Within ML-r2SCAN, a neutral Ga vacancy defect (v(Ga)) in Pt₂Zn₃Ga in No. 25 (Ga-rich) is found to have a defect formation energy of 0.80 eV.